Provenance: each value below was estimated by a machine-learned model emulating the named method, and none was calculated or measured. Some random noise has been added.

This section concerns Sn on Ga's site next to Te on As's site in zinc-blende GaAs (F-43m), whose binding energy of the complex (energy released on pairing) for neutral pair from neutral constituents in ML-estimated DFT-HSE06 is 0.2 eV.
For Bi on N's site next to Te on N's site in beta-Si3N4 (P63/m), ML-estimated DFT-HSE06 gives the binding energy (positive if they attract) (between neutral defects) as 0.5 eV.
The table lists the ML-estimated DFT-HSE06 binding energy (positive if they attract) (between neutral defects) for the complex formed by a Fe interstitial and Te on the O site (Feᵢ–Te_O) in A-La₂O₃ as 0.6 eV.
For an adsorbed gold atom immediately neighbouring an adsorbed hydrogen atom in WS2 monolayer (remark: all defects neutral), the ML-estimated DFT-HSE06 pairwise binding energy is about 2.7 eV.
ML-estimated DFT-HSE06 | a complex of a Sn vacancy and Be on the Sn site in rutile tin dioxide (P42/mnm) | binding energy Eb (neutral pair from neutral constituents, energy released on pairing) | about 2.4 eV
With the ML-estimated DFT-HSE06 functional, the E_bind for neutral defects (isolated defects minus complex) for Sb on Sc's site next to interstitial S in cubic Sc2O3 (Ia-3) works out to 4.3 eV.
The E_bind (neutral defects, positive = bound) that ML-estimated DFT-HSE06 assigns to oxygen-site sulfur neighboring oxygen-site nitrogen in zircon-type hafnium silicate is 0.1 eV.
ML-estimated DFT-HSE06 predicts the pair binding strength (energy by which the neutral pair lies below its separate neutral constituents) for WSe2 monolayer containing an added cobalt atom on top of the layer and a vacancy left by a missing Se atom as nearest neighbours to be about 2.4 eV.
The value we adopt for the ML-estimated DFT-HSE06 binding energy of an extra nitrogen atom on the monolayer immediately neighbouring one platinum atom in place of a host Mo atom in MoSe2 monolayer (remark: all defects neutral) is about 0.81 eV.
The binding energy (positive if they attract) (between neutral defects) for a defect pair of a P-for-O substitution and a Li interstitial in rutile titanium dioxide (P4$_2$/mnm), according to ML-estimated DFT-HSE06, is 1.55 eV.
The ML-estimated DFT-HSE06 prediction for the binding energy (positive if they attract) (between neutral defects) of the (Cu_{i}–Ti_{Si}) defect complex in HfSiO4 (I41/amd) is 1.3 eV.
Based on ML-estimated DFT-HSE06, the E_b (isolated defects minus complex) for neutral defects for As on Zr's site next to Mo on Si's site in ZrSiO4 (I41/amd) is estimated at about 6.1 eV.
Result for F on O's site next to interstitial Ag in wurtzite BeO (P63mc), ML-estimated DFT-HSE06 level, binding energy (positive if they attract) (between neutral defects): 1.5 eV.
Our ML-estimated DFT-HSE06 estimate of the binding energy (positive if they attract) (between neutral defects) for the complex formed by As at the O position and the C interstitial in α-quartz germanium dioxide (P3121, trigonal) is 0.9 eV.
